Properties predicted by machine learning for possibly hypothetical materials.

According to ML-BEEF-vdW, on RPBE's structures, the (10$\bar{1}$7) rhombohedral CaYIr$_2$Au surface (space group R$\bar{3}$m, no. 166) has an E$_{ads}$(H) from BEEF-vdW of -0.70 eV.
According to an ML model of the study of adsorption in HSE06+D4 (starting from r2SCAN+U's structures), the (1 1 0) tetragonal MnPtAu$_2$ surface (space group I4/mmm, no. 139) has a ΔE$_{ads}$(CO) at the HSE06-D4 level of -1.24 eV.
According to ML-RPBE, the (010) surface of Mn3Bi (space group Cmcm) has a ΔE$_{ads}$(OOH) at the RPBE level of 3.28 eV.
At the ML model of the study of adsorption in HSE06 (starting from r2SCAN's structures) level, the (122) surface of Ti3Mo3V4 (space group Amm2) shows a HSE06 adsorption energy of CO of -3.24 eV.